ML-hybrid DFT (HSE06) predicts that Co₂Al₂In [No. 164] has an estimated bandgap of 0.0 eV.